Properties predicted by machine learning for possibly hypothetical materials (not calculations):

Compound & Symmetry & Case & Functional & Remark & Result \\
\hline
Ba$_{6}$IrSr$_{3}$ & #63 & - & ML-DFT (r2SCAN) & - & Drude plasma energy ħΩ_p 1.44 eV \\
orthorhombic Cs2LiGaP2 & Ibam & - & ML-r²SCAN+rVV10 & - & estimated band-gap energy 1.57 eV \\
amorphous Sb$_{41}$Ge$_{13}$Si$_{10}$Se$_{36}$ & - & - & ML-r²SCAN+D3 & a learned potential made the glass & estimated gap without tail states 1.20 eV \\
amorphous As30Se54S16 & - & - & an ML model of a learned potential & - & mass density ρ$_{m}$ 3.91 g/cm³ \\
AlLaN$_{2}$ & #26 & - & ML-DFT (r2SCAN) & - & isotropic average of the lattice thermal conductivity tensor at room temperature without isotopic disorder (phonon Boltzmann equation, r2SCAN meta-GGA) 9.7 W m⁻¹ K⁻¹ \\
K$_{2}$O$_{2}$Se & #139 & (101) surface & ML-r²SCAN+rVV10 & - & valence band maximum below the vacuum level 3.36 eV \\
Cu2 Ge1 S2 Te1 & Imm2 & Pr on the Cu site & an ML model of the study of a defect (r²SCAN, against HSE06's band edges) & further charges may be stable & ΔH$_{f}$ of the defect at E$_{F}$ = E$_{VBM}$ + E$_{g}$/2 in its most favorable growth limit 2.79 eV \\
CuNbS$_{3}$ & #62 & - & ML-DFT (r2SCAN) & - & high-frequency dielectric constant 12.4 \\
B$_{7}$RuZr$_{3}$ & #63 & (100) surface & ML-RPBE & - & oxygen adsorption energy calculated with the RPBE functional -2.03 eV \\
Al$_{5}$Ca$_{3}$P$_{5}$Sb$_{4}$Sc$_{2}$ & #2 & Dy-for-Ca substitution (DyCa) & ML-hybrid DFT (HSE06) & further charges may be stable; 4f levels left out & (+/0) CTL above the VBM 0.78 eV \\
NaHf2N3 & P-3m1 & neutral N vacancy, N-rich & ML-DFT (r2SCAN) & - & formation energy 4.31 eV \\
FH$_{4}$AsO(PO$_{4}$)·H$_{2}$O & #4 & - & ML-r²SCAN+U+rVV10 & - & incompressibility 24.9 GPa \\
InMo$_{3}$N$_{5}$ & #8 & - & ML-r²SCAN+rVV10 & - & incompressibility 148 GPa \\
InO$_{64}$Sc$_{15}$Ta$_{16}$ & #5 & - & ML-HSE06, on the structure from r²SCAN+U & - & high-frequency dielectric constant 4.39 \\
GeSc$_{2}$Si$_{3}$ & #69 & - & ML-DFT (r2SCAN) & - & incompressibility 95 GPa \\
H$_{6}$IrLiZn & #216 & - & ML-DFT (r2SCAN) & without LO-TO splitting & highest-frequency Γ mode without LO–TO splitting 2176 cm^-1 \\